Machine-learning estimates, not calculations

With estimated r2SCAN+rVV10, we obtain for Nb3B2(100) deposited on RbN3(001) (remark: this method failed a lab check: work of separation) a work of separation of 1.96 J/m².
With estimated r2SCAN+rVV10, we obtain for NbRh3(100) deposited on Ta2N(0001) a work of separation of 6.34 J/m².
With estimated r2SCAN+rVV10, we obtain for Cmc21 Rb2Se3(010) on Fm-3m BaO(100) a work of separation of 0.36 J/m².
With estimated r2SCAN+rVV10, we obtain for VN(100) deposited on LaYO3(100) (remark: this method failed a lab check: work of separation) a work of separation of 1.35 J/m².
Calculations on Pt2B(0001) deposited on ScPt3(111) with estimated r2SCAN+rVV10 yield a work of separation of 3.74 J/m².
Calculations on Pm-3m NbIr3(110) on R-3m RbNdO2(10-14) with estimated r2SCAN+rVV10 (remark: this method failed a lab check: work of separation) yield a work of separation of 1.49 J/m².
With estimated r2SCAN+rVV10, we obtain for YGa2(10-11) deposited on ErMg(110) a work of separation of 2.23 J/m².
Calculations on TiC(100) deposited on Ca(110) with estimated r2SCAN+rVV10 yield a work of separation of 1.44 J/m².
With estimated r2SCAN+rVV10, we obtain for TbHg(100) deposited on Ag(110) a work of separation of 2.28 J/m².
With estimated r2SCAN+rVV10, we obtain for CoAl(110) on YSi(010) (remark: this method has passed no lab check, and failed one on pairs that react) a work of separation of 2.46 J/m².
With estimated r2SCAN+rVV10, we obtain for PdCoO2(01-12) deposited on cubic CdS(100) (remark: this method failed a lab check: work of separation) a work of separation of 1.27 J/m².
With estimated r2SCAN+rVV10, we obtain for I4/mmm TiAl3(001) on Pm-3m HoTl(111) a work of separation of 2.31 J/m².
With estimated r2SCAN+rVV10, we obtain for RhTe(10-10) deposited on TlI(111) (remark: this method failed a lab check: work of separation) a work of separation of 0.29 J/m².
Calculations on hexagonal C(0001) deposited on BaH2(001) with estimated r2SCAN+rVV10 (remark: this method failed a lab check: work of separation) yield a work of separation of 0.42 J/m².
Calculations on Mo3B2(201) deposited on ZrSi2(010) with estimated r2SCAN+rVV10 yield a work of separation of 3.96 J/m².
Calculations on CoSi2(111) deposited on In(110) with estimated r2SCAN+rVV10 yield a work of separation of 1.86 J/m².
With estimated r2SCAN+rVV10, we obtain for LaRh2(110) deposited on CaF2(110) (remark: this method failed a lab check: work of separation) a work of separation of 1.11 J/m².
With estimated r2SCAN+rVV10, we obtain for tetragonal YSi2(101) deposited on Rb2S3(010) (remark: this method failed a lab check: work of separation) a work of separation of 1.76 J/m².
Calculations on YNiSb(110) deposited on K3AuO(110) with estimated r2SCAN+rVV10 yield a work of separation of 1 J/m².
Calculations on Ti2O3(01-12) deposited on ZnO(11-20) with estimated r2SCAN+rVV10 (remark: this method failed a lab check: work of separation) yield a work of separation of 2.5 J/m².
Calculations on hexagonal YSi2(10-11) deposited on YB2(10-10) with estimated r2SCAN+rVV10 yield a work of separation of 3.45 J/m².
With estimated r2SCAN+rVV10, we obtain for Al(110) deposited on monoclinic Al2O3(100) (remark: this method failed a lab check: work of separation) a work of separation of 0.45 J/m².
With estimated r2SCAN+rVV10, we obtain for Nb3Al2C(100) deposited on LaSb(100) a work of separation of 1.86 J/m².
With estimated r2SCAN+rVV10, we obtain for ScSe(100) deposited on Bi2Se3O10(110) (remark: this method failed a lab check: work of separation) a work of separation of 1.15 J/m².